Task: estimate the ML-r2SCAN with HSE06 band edges result for a substitutional Li impurity at the Be site (LiBe) in tetragonal Ag2BeSiSe4 in I-4 (remark: further charges may be stable).
Answer: E_CBM - E(0/−) 2.33 eV

Task: estimate the ML-DD-RSH-CAM result for an Al-on-Ge antisite (AlGe) in monoclinic Al2Ge2NO9 in C2/c (remark: further charges may be stable).
Answer: E_CBM - E(0/−) 3.34 eV

Task: estimate the ML-r2SCAN with HSE06 band edges result for Li on Cd's site in Ba2CdWO6 in Pc (remark: further charges may be stable).
Answer: E_CBM - E(0/−) 3.64 eV

Q: What does ML-DD-RSH-CAM give for a Mo-on-Pt antisite (MoPt) in trigonal PtMo2O8 in P-31c (remark: further charges may be stable)?
A: The E_CBM - E(0/−) is 0.77 eV.

Q: What does ML-r2SCAN+rVV10 with HSE06 band edges give for a substitutional N impurity at the S site (NS) in hexagonal GaS in P6_3/mmc (remark: further charges may be stable)?
A: The E_CBM - E(0/−) is 1.80 eV.

Task: estimate the ML-HSE06 result for a substitutional Se impurity at the O site (SeO) in triclinic C12H12Br2CdN2O2 in P-1 (remark: further charges may be stable).
Answer: E_CBM - E(0/−) 0.35 eV

Q: What does ML-r2SCAN with HSE06 band edges give for an O self-interstitial (O_i) in rhombohedral LaOF in R-3m (remark: further charges may be stable)?
A: The E_CBM - E(0/−) is 3.72 eV.

Q: What does ML-HSE06 give for Mg vacancy in TlGaMgS3 in P21/m (remark: further charges may be stable)?
A: The E_CBM - E(0/−) is 2.06 eV.

Q: What does ML-DD-RSH-CAM give for a substitutional I impurity at the Te site (ITe) in rhombohedral CdAlSbTe in R3m (remark: further charges may be stable)?
A: The E_CBM - E(0/−) is 0.10 eV.

Q: What does ML-r2SCAN with HSE06 band edges give for a substitutional Ni impurity at the Hf site (NiHf) in cubic HfW2O8 in P2_13 (remark: further charges may be stable)?
A: The E_CBM - E(0/−) is 3.78 eV.

Task: estimate the ML-r2SCAN+rVV10 with HSE06 band edges result for a vacancy on the H sublattice (VH) in monoclinic C6H4Ca2N2O5 in P2_1/c (remark: further charges may be stable).
Answer: E_CBM - E(0/−) 2.06 eV

Task: estimate the ML-HSE06 result for Cu vacancy in CuHg2AlSe4 in I-4 (remark: further charges may be stable).
Answer: E_CBM - E(0/−) 0.82 eV

Q: What does ML-r2SCAN with HSE06 band edges give for a Dy self-interstitial (Dy_i) in monoclinic Dy3BiO3 in C2/m (remark: further charges may be stable; 4f levels left out)?
A: The E_CBM - E(0/−) is 0.24 eV.

Q: What does ML-r2SCAN with HSE06 band edges give for a substitutional Br impurity at the Se site (BrSe) in cubic ordered Cd0.25Zn0.75Se in P-43m (remark: further charges may be stable)?
A: The E_CBM - E(0/−) is 0.01 eV.

Task: estimate the ML-r2SCAN+rVV10 with HSE06 band edges result for Sb on Se's site in CuP2Se in Pbca (remark: further charges may be stable).
Answer: E_CBM - E(0/−) 0.93 eV

Task: estimate the ML-r2SCAN with HSE06 band edges result for a substitutional Nd impurity at the Ca site (NdCa) in tetragonal Ca2Mg2GeSi in P4mm (remark: further charges may be stable; 4f levels left out).
Answer: E_CBM - E(0/−) 0.01 eV

Task: estimate the ML-r2SCAN with HSE06 band edges result for a substitutional Cr impurity at the Cu site (CrCu) in tetragonal Cu2GaMnS4 in I-4 (remark: further charges may be stable).
Answer: E_CBM - E(0/−) 0.07 eV

Q: What does ML-r2SCAN+rVV10 with HSE06 band edges give for a vacancy on the S sublattice (VS) in orthorhombic SnS2 in Fdd2 (remark: further charges may be stable)?
A: The E_CBM - E(0/−) is 0.64 eV.

Q: What does ML-r2SCAN with HSE06 band edges give for La on Pd's site in Rb2Pd(BrO3)6 in R-3 (remark: further charges may be stable)?
A: The E_CBM - E(0/−) is 2.26 eV.

Q: What does ML-r2SCAN with HSE06 band edges give for a substitutional W impurity at the Sb site (WSb) in rhombohedral SrAl2Sb2O7 in R32 (remark: further charges may be stable)?
A: The E_CBM - E(0/−) is 0.33 eV.

Task: estimate the ML-r2SCAN with HSE06 band edges result for a H interstitial defect (H_i) in monoclinic Sb2(SO4)3 in P2_1/c (remark: further charges may be stable).
Answer: E_CBM - E(0/−) 2.68 eV

Task: estimate the ML-HSE06 result for N on Se's site in Zn8TeSe7 in F-43m (remark: further charges may be stable).
Answer: E_CBM - E(0/−) 2.04 eV

Q: What does ML-DD-RSH-CAM give for a Ga-on-As antisite (GaAs) in orthorhombic Ta3Co3GaSiAs in C222 (remark: further charges may be stable)?
A: The E_CBM - E(0/−) is 0.98 eV.

Q: What does ML-HSE06 give for a H interstitial defect (H_i) in rhombohedral WS2 in R3m (remark: further charges may be stable)?
A: The E_CBM - E(0/−) is 0.26 eV.